BaAs2O4: ML-estimated elastic constant C11 = 49.1 GPa
MnH4SO6 (No. 15): ML-estimated thermal conductivity = 4.91 W m⁻¹ K⁻¹
PbAgEr: ML-estimated resistivity ρ = 45.0 μΩ cm
Lu0.6Er1.4CCl2: ML-estimated bandgap = 1.91 eV
PdDy2I8: ML-estimated bandgap = 1.36 eV
La2In3Ga3As8: ML-estimated elastic constant C11 = 77 GPa
Hf0.81Ta0.19 (No. 194): ML-estimated lattice constant c = 8.60 Å
In3Tm2Si6: ML-estimated formation enthalpy = -0.38 eV atom⁻¹
K2ZnAgC5N5O5: ML-estimated bandgap = 3.99 eV
Sn6Pt4Y3: ML-estimated Debye θ = 248 kelvin
Cs0.32Rb0.68SnF3: ML-estimated bandgap = 3.71 eV
ZrNiSn0.9Ir0.1: ML-estimated bandgap = 0.09 eV
HoV0.85As0.15O4: ML-estimated bandgap = 3.70 eV
Ga1.68Cu0.32Se2.2: ML-estimated thermal conductivity = 3.69 W m⁻¹ K⁻¹
K2PI5: ML-estimated high-frequency dielectric constant = 4.48
Nb2Mn4Se9: ML-estimated volume modulus = 46.4 GPa